# Properties predicted by machine learning for possibly hypothetical materials

Compound & Symmetry & Method & Valence-band separation E$_{v1}$ − E$_{v2}$ [eV] \\
\hline
zinc tin fluoride (ZnSnF$_4$) & P$\bar{1}$ & ML-r2SCAN+rVV10 & 0.887 \\
AlPSe$_4$ & C2/c & ML-r2SCAN+rVV10 & 0.192 \\
C8H26Br6O4Se4Te & P-1 & ML-r2SCAN+rVV10 & 0.037 \\
GeBrF & P2$_1$2$_1$2$_1$ & ML-r2SCAN meta-GGA & 0.026 \\
RbKSr2As2 & P4mm & ML-r2SCAN+rVV10 & 0.003 \\
calcium strontium antimonide (Ca$_2$Sr$_2$Sb$_3$) & I422 & ML-r2SCAN+rVV10 & 0.022 \\
Cs$_4$Ni$_3$Br$_5$F$_5$ & Pm & ML-r2SCAN meta-GGA & 0.020 \\
LiBaSbS$_3$ & P2$_1$/c & ML-r2SCAN meta-GGA & 0.004 \\
thallium gold sulfide (Tl$_3$AuS$_2$) & P2$_1$/c & ML-r2SCAN meta-GGA & 0.074 \\
Ba$_2$Ca$_4$Ge$_3$As$_6$ & P6$_3$mc & ML-r2SCAN meta-GGA & 0.036 \\
calcium zinc selenide (CaZnSe$_2$) & Pnma & ML-r2SCAN+rVV10 & 0.005 \\
Ru6H16Br6S6 & P21/c & ML-r2SCAN+rVV10 & 0.002 \\
Ga$_{10}$Ge$_{20}$H$_{21}$I$_{15}$O$_6$ & Pna2$_1$ & ML-r2SCAN+rVV10 & 0.006 \\
Ni$_2$C$_6$P$_2$O$_9$ & P$\bar{4}$3m & ML-r2SCAN+rVV10 & 0.000 \\
RbAg2IrBr6 & R-3 & ML-r2SCAN+rVV10 & 0.006 \\
Y2GeB2O8 & Pbcn & ML-r2SCAN meta-GGA & 0.000 \\